Estimates only: a machine-learned model predicted what each named method would give, and no value below is a calculation or measurement. Some random noise has been added.

For a system consisting of the Ni(001)/MgGa2O4(001) (spinel structure) interface with 0.24 ML of N (remark: this method failed a lab check: a work of adhesion's change between two substrates), the ML-r2SCAN+rVV10 relaxed separation work is about 0.8 J/m2.
Here the complex binding energy (sum of the two neutral formation energies minus that of the neutral pair) for a pair of adjacent defects in quartz-type GeO2 comprising a single Cu interstitial and substitutional La on the Ge site is given by ML-HSE06 as 5.0 eV.
For reference, the ML-r2SCAN+rVV10 impurity-modified work of separation for TiN(001) deposited over a sheet density of 7.4e14 Cl atoms per cm² on LaAlO3(11-20) (rhombohedral perovskite structure) (remark: this method failed a lab check: a work of adhesion's change between two substrates) is 0.6 J/m².
The ML-r2SCAN functional places the segregation energy for one Te atom in place of a host Si atom at the interface of Si(001) with an overlayer of Mg (hcp) (remark: an idealized interface) at -2.3 eV.
The table lists the ML-r2SCAN interface segregation energy for interstitial S at the boundary between SiGe(001) and a film of TiN (remark: an idealized interface) as -4.4 eV.
With ML-r2SCAN, the work of separation for Nb(110) on ilmenite-type MgTiO3(10-14) with C at 4.0 atoms per nm² between them (remark: not checked against measurements) is 1.5 J/m².
With ML-HSE06, the neutral-pair binding energy for the V_Hf defect paired with a single Pd atom replacing Hf at nearest-neighbour distance in HfO2 (P21/c) is about 0.9 eV.
Within ML-HSE06, the pair dissociation energy (energy needed to split the neutral pair into isolated neutral defects) for a single H interstitial and the Ba_Si substitutional defect in adjacent positions in the SiGe, ordered as zinc blende (the real alloy is random) lattice comes to 1.9 eV.
Using ML-r2SCAN, we find that the work of separation for the Sb(0001)/MnP-type NiSi(111) stack with Cr impurities at 1.3e15 cm⁻² between the layers (remark: not checked against measurements) is 2.15 J/m2.
The relaxed film-substrate work of separation that ML-r2SCAN+rVV10 assigns to the W(110)/CrB-type NbB(010) junction incorporating 10.8 atoms/nm² of H (remark: this method has passed no lab check, and failed one on pairs that react) is 4.1 J/m².
The short answer is that the ML-r2SCAN+rVV10 relaxed work of separation (cost per unit area of detaching the film, with the impurity on the more favourable face) for the Pt(111)-on-Ga-ended Ti2GaC(0001) (211 MAX structure) interface carrying 3.5e14 S atoms per square centimetre (remark: this method has passed no lab check, and failed one on pairs that react) is 2.2 J/m².
For a system consisting of a single Ta atom replacing Ti immediately neighbouring the Pt_i defect in TiO2 (P42/mnm), the ML-HSE06 pair binding energy (neutral charge states, negative if unbound) is 0.7 eV.
Applied to substitutional C on the O site adjacent to Br substituting for O in litharge-type SnO (remark: all defects neutral), ML-HSE06 gives the binding energy as 1.2 eV.
For the dopant segregation energy (positive if the dopant prefers the semiconductor interior to every interface site) of one Al atom in an interstitial position at the boundary between Si(110) and a film of HfOs (remark: an idealized interface), ML-r2SCAN yields about -2.40 eV.
Checked the ML-HSE06 binding energy (separated minus paired, all defects neutral) for N occupying one Si site with the Cu_Si substitutional defect as its nearest neighbour in SiGe (F-43m) and got about 1.4 eV.
